About these data: all values are estimated by a machine-learned model of the named method and are neither calculated nor measured. Some random noise has been added.

Our ML-DFT-HSE06 estimate of the binding energy of the complex (neutral defects, isolated defects minus complex) for Pd on Ge's site next to interstitial Mo in diamond-cubic Ge (Fd-3m) is 2.0 eV.
Within ML-DFT-HSE06, the binding energy (positive if they attract) (between neutral defects) for the Ru(i)–Si(O) complex in cassiterite (SnO2) comes to about 2.36 eV.
Next is a layer of Au(001) on a substrate of Ta₂B(101) with B at a dose of 6.1e14 cm^-2 sandwiched between them (remark: this method has passed no lab check, and failed one on pairs that react), where ML-r2SCAN+rVV10 puts the relaxed work of separation at about 3.1 J m⁻².
For the Cr_{i}-Zn_{Cu} associate in cuprous oxide (Cu2O) (Pn-3m, #224), the E_bind (> 0 is attractive) for neutral pair from neutral constituents expected from ML-DFT-HSE06 is about 1.20 eV.
[ML-DFT-r2SCAN] The relaxed separation work (lower of the values for leaving the impurity on the film or on the substrate) for the Ag(001)/MgF₂(110) stack with S at a coverage of 0.83 ML between the layers (remark: not checked against measurements) is 0.0 J m⁻².
Question: For the vacancy–Si complex (V_{Sb}–Si_{Sb}) in GaSb-I, what is the binding energy Eb (neutral pair from neutral constituents, energy cost of separating the pair) in ML-DFT-HSE06? Answer: 0.02 eV.
Estimated relaxed work of separation (impurity left on the energetically preferred surface) for the TiAl(101)/TaB(111) boundary decorated with 0.83 ML of H (remark: not checked against measurements) (ML-DFT-r2SCAN): about 1.9 J m⁻².
The entry for the Si_Ge substitutional defect at the interface that Ge(001) forms with a-TiO₂ (remark: an idealized interface; a learned potential made the glass) records the ML-DFT-r2SCAN segregation energy (energy change on moving the dopant from inside the semiconductor to its most stable interface site) as -1.8 eV.
This section concerns the complex formed when the S_i defect joins the Sn3V cluster in diamond-cubic germanium, whose capture energy (drop in energy on adding one neutral interstitial to the neutral cluster) in ML-DFT-HSE06 is about 2.7 eV.
For Ta_i-H_Ge in zinc-blende GeSi (alloy in an ordered configuration), the binding energy (positive if they attract) (between neutral defects) at the ML-DFT-HSE06 level of theory is 2.8 eV.
Based on ML-DFT-r2SCAN, the bulk-to-interface segregation energy for the Ru/Si(110) heterointerface hosting the B-on-Si substitution (remark: an idealized interface) is estimated at about -1.3 eV.
The binding energy (positive if they attract) (between neutral defects) for an Au-on-Ge substitution complexed with a Ba-on-Ge substitution in zinc-blende Si0.5Ge0.5 (F-43m, an ordered alloy), according to ML-DFT-HSE06, is about 1.0 eV.
